ML estimates for possibly hypothetical materials (not simulated directly).

ML-r2SCAN+U gives BaNi<sub>2</sub>AsPO<sub>8</sub> (P6<sub>3</sub>mc, no. 186) a Poisson ratio (ν) of 0.29. ML-r2SCAN+U gives AlCr<sub>2</sub>Pb<sub>2</sub>O<sub>3</sub>F<sub>7</sub> (P4/nmm, no. 129) a Poisson ratio (ν) of 0.32. ML-DFT-r2SCAN gives Be<sub>2</sub>Ni<sub>3</sub> (I4/mmm, no. 139) a Poisson ratio (ν) of 0.28. ML-DFT-r2SCAN gives YTi<sub>2</sub>Fe<sub>4</sub>Rh<sub>4</sub> (Cmcm, no. 63) a Poisson ratio (ν) of 0.33. ML-DFT-r2SCAN gives Sr<sub>4</sub>Ir<sub>3</sub> (I4/mmm, no. 139) a Poisson ratio (ν) of 0.30. ML-DFT-r2SCAN gives Ca<sub>3</sub>GeO<sub>5</sub> (P4/ncc, no. 130) a Poisson ratio (ν) of 0.26. ML-r2SCAN+rVV10 predicts that In<sub>3</sub>BiSb<sub>9</sub>Te<sub>21</sub>O (R3m, no. 160) has a Poisson ratio (ν) of 0.32. ML-DFT-r2SCAN predicts that CsNa<sub>2</sub>Ca<sub>6</sub>(BO<sub>3</sub>)<sub>5</sub> (C2, no. 5) has a Poisson ratio (ν) of 0.29. ML-DFT-r2SCAN gives Nb<sub>45</sub>Se<sub>16</sub> (C2/m, no. 12) a Poisson ratio (ν) of 0.31. ML-DFT-r2SCAN gives Na<sub>5</sub>ZnSi<sub>2</sub> (I4/mcm, no. 140) a Poisson ratio (ν) of 0.26. ML-r2SCAN+rVV10 predicts that TlGdTe<sub>2</sub> (R-3m, no. 166) has a Poisson ratio (ν) of 0.25. ML-r2SCAN+rVV10 predicts that NbV<sub>2</sub>Ca<sub>6</sub> (C2/m, no. 12) has a Poisson ratio (ν) of 0.28. ML-DFT-r2SCAN gives BaCoRuB<sub>2</sub> (I-4m2, no. 119) a Poisson ratio (ν) of 0.27. ML-DFT-r2SCAN gives Pd<sub>5</sub>Co<sub>6</sub>Cu (Immm, no. 71) a Poisson ratio (ν) of 0.33. ML-DFT-r2SCAN gives Ba<sub>4</sub>Sr<sub>2</sub>Ga (C2/m, no. 12) a Poisson ratio (ν) of 0.25. ML-r2SCAN+rVV10 predicts that Mg<sub>10</sub>Sb<sub>5</sub>TeRh<sub>3</sub>Au (I4/m, no. 87) has a Poisson ratio (ν) of 0.34. ML-DFT-r2SCAN predicts that SrGd4O7 (Pmn21) has a Poisson ratio (ν) of 0.31. ML-DFT-r2SCAN gives ordered Ba<sub>0.75</sub>Ca<sub>0.25</sub>Au (P4/mmm, no. 123) a Poisson ratio (ν) of 0.32. ML-DFT-r2SCAN predicts that Tb<sub>2</sub>Y<sub>3</sub>Al<sub>10</sub> (Fmm2, no. 42) has a Poisson ratio (ν) of 0.22. ML-DFT-r2SCAN predicts that Ni2Na3Pt4 (Amm2) has a Poisson ratio (ν) of 0.31. ML-r2SCAN+rVV10 gives Cs<sub>2</sub>NaHoF<sub>6</sub> (P222, no. 16) a Poisson ratio (ν) of 0.28. ML-DFT-r2SCAN predicts that Ta2MgW (Fm-3m) has a Poisson ratio (ν) of 0.33. ML-DFT-r2SCAN predicts that K<sub>3</sub>LaMg<sub>4</sub> (I4/mmm, no. 139) has a Poisson ratio (ν) of 0.26. ML-DFT-r2SCAN predicts that ScGa<sub>7</sub>Si<sub>2</sub> (I4/mmm, no. 139) has a Poisson ratio (ν) of 0.35.